Predictions of a model fitted to DFT.

[ML-r2SCAN] Sr4Gd12Si38Ni17Ge2 (R3m): Fermi-level density of states = 0.276 per eV per atom
[ML-PBEsol] Ca3YO4 (P4/mmm): Fermi-level density of states = 0.164 per eV per atom
[ML-r2SCAN+rVV10] NpTa10B10Sb2 (Immm): Fermi-level density of states = 0.291 per eV per atom
[ML-r2SCAN] In10Cu25Ag2Pd3 (P3m1): Fermi-level density of states = 0.293 per eV per atom